Estimates, from a fitted model

Columns: ML-estimated bulk modulus B [gigapascals]; ML-estimated volume per atom V₀ [Å³]; ML-estimated maximum zone-centre phonon frequency [cm-1]; ML-estimated formation enthalpy [eV/atom]; ML-estimated linear thermal expansion coefficient [ppm/°C]
BaAs = 35.8, 35.7, 205, -1.21, 15.9
Na3BH6 = 18.8, 11.60, 2341, -0.30, 36.2
ReGeO4 = 212, 10.50, 816, -1.74, 5.0
tetragonal Be2TeO [No. 122] = 101, 13.79, 744, -1.47, 9.7
Ba3H20N2O20P4 = 30.2, 10.56, 3119, -1.70, 22.8
Zr3S4 = 94, 19.55, 344, -1.81, 10.5
BrO3 = 13.4, 15.82, 976, 0.03, 45.5
Cr2In2SiO8 = 184, 10.96, 917, -2.37, 7.0
Gd2W2O7 [Fd-3m] = 167, 12.66, 682, -2.86, 7.1
Al3Sc0.94Ta0.06 = 89, 17.20, 332, -0.47, 15.1
Rb3GaGe2O7 = 51, 17.22, 872, -2.09, 15.1
Ca2FeLiO10Te2 = 117, 11.93, 795, -2.07, 11.0
Gd6InCo2 = 48.1, 25.9, 176, -0.31, 14.0
Nd2Cr2Co3Si3O15 = 145, 11.08, 939, -2.71, 8.8
Br2O6Zn [P21] = 19.5, 14.94, 882, -0.36, 34.2
Al4Ge4Si = 73, 20.2, 387, -0.08, 10.9